formula & space group & theory & effective mass of a hole (m*h) [mₑ] \\
\hline
zirconium tungsten iodide (ZrWI6) & P31m & ML-r2SCAN+rVV10 & 3.7 \\
potassium lithium sulfide (K2Li12S7) & P-3 & ML-r2SCAN & 1.61 \\